| compound | symmetry | method | enthalpy of formation [eV/atom] |
|---|---|---|---|
| Mg2HgAs2 | P3m1 | ML-HSE06 hybrid DFT | -0.43 |
| Rb2Mo3O9(SeO3) | P4_2/mbc | ML-r2SCAN meta-GGA | -1.95 |
| VMoAg4 | P-3m1 | ML-r2SCAN meta-GGA | 0.12 |
| AgAuGaAlTe4 | P-1 | ML-r2SCAN meta-GGA | -0.31 |